A fitted model's guesses for possibly hypothetical materials (not simulated directly):

| compound | space group | system | functional | remark | (0/+) defect level above the top of the valence band [eV] |
|---|---|---|---|---|---|
| AgZn2GaSe4 | I-42m | Li on Zn's site | ML-HSE06 | further charges may be stable | 0.01 |